| Formula | Symmetry | System | Functional | Remark | Result |
|---|---|---|---|---|---|
| TiZrBa2O6 | Fm-3m | arsenic atom occupying an oxygen lattice site, in the growth that favours it most | ML-r2SCAN with HSE06 band edges | further charges may be stable | defect formation energy with EF halfway between the VBM and CBM 2.81 eV |
| Al2CaO4 | P21/c | chlorine atom occupying an oxygen lattice site, in the growth that favours it most | ML-r2SCAN with HSE06 band edges | further charges may be stable | defect formation energy with EF halfway between the VBM and CBM 0.92 eV |
| GaAl7O12 | R-3 | Zn on Ga's site, in the growth that favours it most | ML-r2SCAN with HSE06 band edges | further charges may be stable | defect formation energy with EF halfway between the VBM and CBM -0.05 eV |
| B2TiO5 | Pnma | boron antisite on the titanium site, in the growth that favours it most | ML-r2SCAN with HSE06 band edges | further charges may be stable | defect formation energy with EF halfway between the VBM and CBM 1.77 eV |
| Ga7TlSb8 | F-43m | interstitial sulfur atom | an ML model of the study of a defect (r2SCAN+rVV10, against HSE06's band edges) | further charges may be stable | E_form (mid-gap Fermi level, growth conditions favoring the defect) 2.04 eV |
| FeSb3O6 | P63/mmc | N on O's site, in the growth that favours it most | ML-r2SCAN with HSE06 band edges | further charges may be stable | defect formation energy with EF halfway between the VBM and CBM 2.33 eV |
| RuPSe | P21/c | fluorine atom occupying a selenium lattice site, in the growth that favours it most | ML-r2SCAN with HSE06 band edges | further charges may be stable | defect formation energy with EF halfway between the VBM and CBM 2.11 eV |
| CdSe | F-43m | yttrium atom occupying a cadmium lattice site, in the growth that favours it most | ML-r2SCAN+rVV10 with HSE06 band edges | further charges may be stable | defect formation energy with EF halfway between the VBM and CBM 0.30 eV |